Machine-learning estimates for possibly hypothetical materials (not first-principles results)

Within ML-r²SCAN with HSE06 band edges, Si(001) contacted by Ti3Au, with segregated Er (remark: this method failed a lab check; 4f levels left out) is found to have a Schottky barrier Φn of 0.23 eV. Fe3Si on AlN(10-10) was studied in ML-r²SCAN with HSE06 band edges (remark: this method failed a lab check), where its Schottky barrier Φn equals 2.66 eV. Within ML-r²SCAN with HSE06 band edges, AlGaN2(000-1) contacted by Mg2La (remark: this method failed a lab check) is found to have a Schottky barrier Φn of 1.68 eV. Within ML-r²SCAN with HSE06 band edges, CdTe(001) contacted by HfGe2 (remark: this method failed a lab check) is found to have a Schottky barrier Φn of 0.40 eV. AlN(10-10) contacted by MoP was studied in ML-r²SCAN with HSE06 band edges (remark: this method failed a lab check), where its Schottky barrier Φn equals 2.18 eV. Within ML-r²SCAN with HSE06 band edges, Ga2AsP(110) contacted by LaIr2 (remark: this method failed a lab check) is found to have a Schottky barrier Φn of 1.02 eV. InAs(001) contacted by Mo5Si3 was studied in ML-r²SCAN with HSE06 band edges (remark: this method failed a lab check), where its Schottky barrier Φn equals -0.35 eV. InAlAs2(001) contacted by Ca2In was studied in ML-r²SCAN with HSE06 band edges (remark: this method failed a lab check), where its Schottky barrier Φn equals 0.13 eV. RhSn2 on GaN(000-1) was studied in ML-r²SCAN with HSE06 band edges (remark: this method failed a lab check), where its Schottky barrier Φn equals 1.77 eV. Within ML-r²SCAN with HSE06 band edges, AlGaN2(0001) contacted by V3Ir (remark: this method failed a lab check) is found to have a Schottky barrier Φn of 0.92 eV. Within ML-r²SCAN with HSE06 band edges, InGaP2(001) contacted by Y2In (remark: this method failed a lab check) is found to have a Schottky barrier Φn of 0.48 eV. Within ML-r²SCAN with HSE06 band edges, β-Ga2O3(100) contacted by ScGa2 (remark: this method failed a lab check) is found to have a Schottky barrier Φn of 0.00 eV. Y5Si3 on SiGe(110) was studied in ML-r²SCAN with HSE06 band edges (remark: this method failed a lab check), where its Schottky barrier Φn equals 0.54 eV. Within ML-r²SCAN with HSE06 band edges, ZrMo2 on ZnTe(001) (remark: this method failed a lab check) is found to have a Schottky barrier Φn of 1.20 eV. GaAs(001) contacted by Ti2N was studied in ML-r²SCAN with HSE06 band edges (remark: this method failed a lab check), where its Schottky barrier Φn equals 0.61 eV. Ge(001) contacted by Nb3Pb was studied in ML-r²SCAN with HSE06 band edges (remark: this method failed a lab check), where its Schottky barrier Φn equals 0.53 eV. ZnO(0001) contacted by PdSb2 was studied in ML-r²SCAN with HSE06 band edges (remark: this method failed a lab check), where its Schottky barrier Φn equals -0.29 eV. Within ML-r²SCAN with HSE06 band edges, α-Ga2O3(11-20) contacted by VSn2 (remark: this method failed a lab check) is found to have a Schottky barrier Φn of 0.70 eV. AlN(000-1) contacted by MoAl5 was studied in ML-r²SCAN with HSE06 band edges (remark: this method failed a lab check), where its Schottky barrier Φn equals 1.90 eV. Within ML-r²SCAN with HSE06 band edges, β-Ga2O3(001) contacted by Ho (remark: this method failed a lab check; 4f levels left out) is found to have a Schottky barrier Φn of -0.06 eV. O-terminated diamond(111) contacted by ErSi was studied in ML-r²SCAN with HSE06 band edges (remark: this method failed a lab check; 4f levels left out), where its Schottky barrier Φn equals 3.30 eV. Within ML-r²SCAN with HSE06 band edges, VP on β-Ga2O3(-201) (remark: this method failed a lab check) is found to have a Schottky barrier Φn of 0.11 eV. Within ML-r²SCAN with HSE06 band edges, AlN(000-1) contacted by V3Si (remark: this method failed a lab check) is found to have a Schottky barrier Φn of 2.29 eV. Within ML-r²SCAN with HSE06 band edges, 4H-SiC(0001) contacted by NiAl (remark: this method failed a lab check) is found to have a Schottky barrier Φn of 1.30 eV.